# Approximate values from a learned model for materials that may not exist

ML-r²SCAN run on KGaSe2O6 (Pnma) finished: static dielectric constant = 8
ML-r²SCAN+U and HSE06 run on Cs2RbCeF6 (P63mc) finished: static dielectric constant = 9
ML-r²SCAN+U, with HSE06's ε∞ run on H4C4N3O7F3 (P-1) finished: static dielectric constant = 3.8
ML-r²SCAN+U and PBEsol+U run on La3PO6 (R-3) finished: static dielectric constant = 18
ML-r²SCAN+U, with HSE06's ε∞ run on Hf7PbO16 (P1) finished: static dielectric constant = 21
ML-HSE run on magnesium chromite (I4_1/amd) finished: static dielectric constant = 9
ML-r²SCAN run on Mo3Al3KO13 (P6_3/m) finished: static dielectric constant = 8
ML-r²SCANh run on TlNa3F6 (R-3) finished: static dielectric constant = 5.7
ML-r²SCAN run on ReSbOF10 (Cmmm) finished: static dielectric constant = 4.4
ML-r²SCAN and r²SCAN+rVV10 run on Ba2SrS3 (P-3m1) finished: static dielectric constant = 12
ML-r²SCAN run on ZnBa2Ge2O7 (P-42_1m) finished: static dielectric constant = 9
ML-r²SCAN run on Ca3P3N7 (P2/c) finished: static dielectric constant = 17
ML-r²SCAN run on FeSi2 (P21/c) finished: static dielectric constant = 40
ML-r²SCAN and r²SCAN+rVV10 run on SbSe2 (C2/m) finished: static dielectric constant = 84
ML-r²SCAN run on BiYSr2Se5 (C2) finished: static dielectric constant = 23
ML-r²SCAN run on Mg6GeO8 (Fm-3m) finished: static dielectric constant = 9